A fitted model's guesses for real and hypothetical materials.

With ML-r²SCAN with hybrid band edges, we obtain for the a-Lu2Sn2O7/GaN interface (remark: a learned potential made the glass; this method failed a lab check) a conduction-band offset ΔEc (Lu2Sn2O7 minus GaN) of -0.29 eV.

Calculations on Li migration by the vacancy mechanism in Li2Ga7 in C2/m (path: the easiest) with ML-r²SCAN+rVV10 on a learned potential's paths yield a diffusion barrier of 0.79 eV.

Calculations on monolayer PdSe2 on NiTe2 with ML-r²SCAN+rVV10 yield an unrelaxed W_sep of 0.32 J/m2.

With ML-r²SCAN, we obtain for a dilute S solute in Ir in Fm-3m a dissolution energy from the elemental solute of 2.83 eV.

Calculations on the Al3Sc(111)/olivine-structured Mg2SiO4(100) interface with ML-r²SCAN+rVV10 with HSE06 band edges yield an Ec − EF at the interface of 2.78 eV.

Calculations on ScHf2TaC4 in P4/mmm with ML-r²SCAN yield a plasma frequency of 3.42 eV.

Calculations on Ba5BeO66Ta24 in P1 with ML-r²SCAN yield a me* of 1.61 m_e.

Calculations on the a-Ta0.8Hf0.2O2.4/MoTe2 monolayer interface with ML-r²SCAN with hybrid band edges (remark: a learned potential made the glass; this method failed a lab check) yield a conduction-band offset ΔEc (Ta0.8Hf0.2O2.4 minus MoTe2) of 0.64 eV.

Calculations on vacancy-mediated silver self-diffusion in AgFr2I3 in P-3m1 (ion charge: 1, path: the easiest) with ML-r²SCAN+rVV10 on a learned potential's paths yield a diffusion barrier of 0.72 eV.

Calculations on the a-Hf0.8Al0.2O1.9/3C-SiC interface with ML-r²SCAN with hybrid band edges (remark: a learned potential made the glass; this method failed a lab check) yield a conduction-band offset ΔEc (Hf0.8Al0.2O1.9 minus 3C-SiC) of 2.48 eV.

With ML-r²SCAN, we obtain for a neutral strontium-site vacancy in AuSr2 in C2/m (strontium-rich environment) a defect formation enthalpy ΔHf of 1.36 eV.

With ML-r²SCAN with HSE06's shift, we obtain for amorphous Zr0.6Al0.3Ge0.1O1.85 (remark: a learned potential made the glass; this method failed a lab check) a predicted optical band gap (Tauc) of 5.27 eV.

Calculations on Y5Tl3 in I4/mcm with ML-r²SCAN yield a predicted band gap Eg of 0.00 eV.

With ML-r²SCAN+rVV10, we obtain for Pm-3m TaIr3(100) on a Fm-3m MgO(100) substrate, coincidence cell 2 (remark: this method failed a lab check) a work of separation W_sep of 1.24 J/m2.

With ML-r²SCAN+rVV10, we obtain for C6H24F6N2O2Sn in C2/m a me* of 1.09 m_e.

With ML-r²SCAN with HSE06 band edges, we obtain for Ge on As's site in TaRuAs in F-43m (remark: further charges may be stable) a transition level ε(0/-) measured from the VBM of 0.00 eV.

Calculations on a MgS0.4375Se0.5Te0.0625/In0.25Al0.75As0.8125P0.1875 heterostructure, pseudomorphic on Zn0.0625Cd0.9375S(001) with ML-HSE06 with spin–orbit coupling (remark: this method failed a lab check) yield a valence band offset of MgS0.4375Se0.5Te0.0625 with respect to In0.25Al0.75As0.8125P0.1875 of -1.31 eV.

Calculations on interstitial Lu in Cs2KLuSb2 in Ibam with ML-r²SCAN+rVV10 with HSE06 band edges (remark: further charges may be stable) yield a transition level ε(+/0) measured from the VBM of 1.62 eV.

Calculations on Cd3LaO3P in P31m with ML-r²SCAN+rVV10 yield an enthalpy of formation of -1.72 eV/atom.

Calculations on Hf20Mn8Ru3V in P3 with ML-r²SCAN yield a plasma frequency of 1.40 eV.

Calculations on HgIn2Te4 in R-3m with ML-HSE06 yield a predicted band gap Eg of 0.35 eV.

With ML-r²SCAN with HSE06's shift, we obtain for amorphous Mo37Y32Al31 oxide (remark: a learned potential made the glass; this method failed a lab check) a predicted optical band gap (Tauc) of 4.12 eV.

Calculations on amorphous Se-Si (40 at.% Si, balance Se) with ML-r²SCAN+D3 (remark: a learned potential made the glass) yield a predicted band gap (tail states excluded) of 2.27 eV.

Calculations on Fm-3m NaBr(110) on Fd-3m Si(100), coincidence cell 3 with ML-r²SCAN+rVV10 with HSE06 band edges yield a valence band offset of NaBr with respect to Si of -3.28 eV.